Estimates, from a fitted model

For each compound: ML-estimated Debye temperature [K]; ML-estimated volume per atom [Å³]
NaAl0.96Ga0.04Ge, 276, 21.9
Ir0.58Rh0.36Se1.92S0.08, 240, 18.76
CdRe3, 283, 15.94
Ba0.05Cs0.95, 41.7, 108.3
Pd2Ge2N2O, 306, 13.99
Ta2S3, 306, 17.50
Ca2Pd2Ge, 252, 21.3
NaYb2Si2, 245, 23.2
YNi0.0194Cu0.9506Sb2, 223, 22.5
Ba2Cu2Ni(SeS)2, 230, 21.8
Zn3GeRh, 323, 15.34
Lu0.68Sc0.32MnSi, 366, 17.01
Pr0.06Eu0.94, 120, 46.9
Sr2GdIrO6, 379, 13.91
Pd10Ge3, 283, 14.45
Ge14Rh3, 338, 17.47
CaCd2Si2, 305, 21.4
Pd0.1Rh0.9, 440, 13.89
P63/mmc ZrOs0.4Ru1.6, 337, 16.26
TiMgPN3, 682, 10.94
Zr0.54Nb0.46Ni2Ga, 287, 13.80
V3Bi5O15, 297, 13.95
Ho3ZnO, 297, 20.4
MnAl3Rh, 452, 14.47
BiZn2, 158, 24.1
Ce2Re3Ge5, 268, 18.53
TaCr3, 461, 13.48
LiCoRh, 345, 13.08
EuGe12PdRu6, 347, 16.47
Fd-3m Co6Cr6C, 515, 10.88
PrAu4Ge12, 218, 19.73
SrGaRh (P6/mmm, no. 191), 233, 22.1